Approximate values from a learned model (not simulated directly).

ML-r2SCAN+D3 run on amorphous AlGaGeSe (atomic ratio Al:Ga:Ge:Se = 55:5:16:24) (remark: a learned potential made the glass) finished: ΔE_f = -0.62 eV atom⁻¹
ML-r2SCAN+D3 run on amorphous SiAsSbTeSe (atomic ratio Si:As:Sb:Te:Se = 14:35:14:33:4) (remark: a learned potential made the glass) finished: ΔE_f = 0.05 eV atom⁻¹
ML-DFT (r2SCAN) run on amorphous Te–Mg–O–N (27.9 at.% Te, 11.4 at.% Mg, 48 at.% O and 12.8 at.% N) (remark: a learned potential made the glass) finished: ΔE_f = -1.53 eV atom⁻¹
ML-r2SCAN+D3 run on amorphous Si15Ga4Te81 (remark: a learned potential made the glass) finished: ΔE_f = 0.04 eV atom⁻¹
ML-DFT (r2SCAN) run on amorphous La–Al–Si–O (19 at.% La, 14 at.% Al, 5.8 at.% Si and 61.2 at.% O) (remark: a learned potential made the glass) finished: ΔE_f = -3.42 eV atom⁻¹
ML-DFT (r2SCAN) run on amorphous Al–O–N (44 at.% Al, 35.8 at.% O and 20.1 at.% N) (remark: a learned potential made the glass) finished: ΔE_f = -2.35 eV atom⁻¹
ML-DFT (r2SCAN) run on amorphous Si95La5 oxynitride with 36% N (remark: a learned potential made the glass) finished: ΔE_f = -2.18 eV atom⁻¹
ML-DFT (r2SCAN) run on amorphous Sr–Si–La–O (22.1 at.% Sr, 17.2 at.% Si, 1.6 at.% La and 59 at.% O) (remark: a learned potential made the glass) finished: ΔE_f = -3.20 eV atom⁻¹
ML-DFT (r2SCAN) run on amorphous Si76La24 oxide (remark: a learned potential made the glass) finished: ΔE_f = -3.11 eV atom⁻¹
ML-DFT (r2SCAN) run on amorphous Ge–Sr–O (25.1 at.% Ge, 12.4 at.% Sr and 62.5 at.% O) (remark: a learned potential made the glass) finished: ΔE_f = -2.43 eV atom⁻¹
ML-DFT (r2SCAN) run on amorphous As63Sr30Al7 oxynitride with 30% N (remark: a learned potential made the glass) finished: ΔE_f = -1.89 eV atom⁻¹
ML-DFT (r2SCAN) run on amorphous Al58Si32Y10 oxide (remark: a learned potential made the glass) finished: ΔE_f = -3.13 eV atom⁻¹
ML-r2SCAN+D3 run on amorphous GaGeSiSe (atomic ratio Ga:Ge:Si:Se = 6:12:7:75) (remark: a learned potential made the glass) finished: ΔE_f = -0.21 eV atom⁻¹
ML-r2SCAN+D3 run on amorphous GaAsTeSe (atomic ratio Ga:As:Te:Se = 12:11:55:22) (remark: a learned potential made the glass) finished: ΔE_f = -0.07 eV atom⁻¹
ML-DFT (r2SCAN) run on amorphous Si–Ta–Al–O–N (31.1 at.% Si, 3.6 at.% Ta, 1.1 at.% Al, 47.6 at.% O and 16.7 at.% N) (remark: a learned potential made the glass) finished: ΔE_f = -2.33 eV atom⁻¹
ML-DFT (r2SCAN) run on amorphous Si–Ti–O (32 at.% Si, 1.3 at.% Ti and 66.7 at.% O) (remark: a learned potential made the glass) finished: ΔE_f = -2.92 eV atom⁻¹
ML-DFT (r2SCAN) run on amorphous Si–Ta–Sc–O (16.4 at.% Si, 9.5 at.% Ta, 6.9 at.% Sc and 67.1 at.% O) (remark: a learned potential made the glass) finished: ΔE_f = -3.06 eV atom⁻¹
ML-r2SCAN+D3 run on amorphous Ge45Se55 (remark: a learned potential made the glass) finished: ΔE_f = -0.16 eV atom⁻¹
ML-DFT (r2SCAN) run on amorphous Si50Y33Al17 oxynitride with 38% N (remark: a learned potential made the glass) finished: ΔE_f = -2.50 eV atom⁻¹
ML-r2SCAN+D3 run on amorphous GeAsTeSe (atomic ratio Ge:As:Te:Se = 10:18:8:64) (remark: a learned potential made the glass) finished: ΔE_f = -0.05 eV atom⁻¹
ML-r2SCAN+D3 run on amorphous Ge26Se74 (remark: a learned potential made the glass) finished: ΔE_f = -0.13 eV atom⁻¹
ML-DFT (r2SCAN) run on amorphous Se75Ti25 oxynitride with 12% N (remark: a learned potential made the glass) finished: ΔE_f = -1.71 eV atom⁻¹
ML-DFT (r2SCAN) run on amorphous Al51Si28La15Y6 oxynitride with 20% N (remark: a learned potential made the glass) finished: ΔE_f = -2.80 eV atom⁻¹
ML-r2SCAN+D3 run on amorphous Sb13Te8S49Se30 (remark: a learned potential made the glass) finished: ΔE_f = 0.03 eV atom⁻¹